# Output of a DFT surrogate for possibly hypothetical materials (not calculations)

the In0.5Ga0.5As0.25P0.75–In0.5Al0.5P heterointerface, pseudomorphic on GaAs(001) was studied in ML-HSE06+SOC (remark: this method failed a lab check), where its hole barrier from the first layer into the second equals 0.5 eV.